Cd(0001)/matlockite-structured BiOCl(001)
functional: ML-r²SCAN+rVV10
remark: this method failed a lab check
work of separation: 0.32 J/m²

Mo(110)/fluorite-structured CoSi2(110)
functional: ML-r²SCAN+rVV10
remark: this method failed a lab check
work of separation: 4.69 J/m²

ZnxCd1−xSe (x = 0.5625)/Hg0.5Zn0.3125Cd0.0625Mg0.125S heterostructure, strained to Zn0.625Cd0.375Se (001)
functional: ML-HSE06 + spin-orbit coupling
remark: this method failed a lab check
electron barrier from the first layer into the second: -0.55 eV

β-Al0.25In0.25Ga1.5O3/β-(AlxGa1−x)2O3 (x = 0.75) heterostructure, strained to β-AlIn0.5Ga0.5O3 (010)
functional: an ML model of a dielectric-dependent hybrid + spin-orbit coupling
remark: this method failed a lab check
electron barrier from the first layer into the second: 1.39 eV

BaAg6HgTe5 (space group I-43d)
functional: ML-r²SCAN and r²SCAN+rVV10
static permittivity: 21.9

Ce3YC8 (space group P4/mmm)
functional: ML-DFT-r2SCAN
bulk modulus: 100 GPa

Co3Pd13Ru2 (space group I4/mcm)
functional: ML-DFT-r2SCAN
shear modulus: 69 GPa

GaAs1−xSbx (x = 0.3125)/In0.4375Al0.25Ga0.3125P heterostructure, strained to In0.84Al0.16As (001)
functional: ML-HSE06 + spin-orbit coupling
remark: this method failed a lab check
electron barrier from the first layer into the second: 0.40 eV

Sr2Ag2Al (space group Fdd2), Vac_Ag⁰, silver-rich environment
functional: ML-DFT-r2SCAN
defect formation energy: 0.87 eV

In3Sn (space group Fm-3m), (100) surface plane
functional: ML-DFT-r2SCAN
work function: 4.05 eV

hexagonal VB2(10-11) contact on rhombohedral Bi2Te2S(0001)
functional: ML-r²SCAN+rVV10 with HSE06 band edges
remark: this method failed a lab check
electron barrier: -0.83 eV

LiY2AgS4 (space group P2/m), (102) surface plane
functional: ML-DFT-r2SCAN
ionization energy: 5.17 eV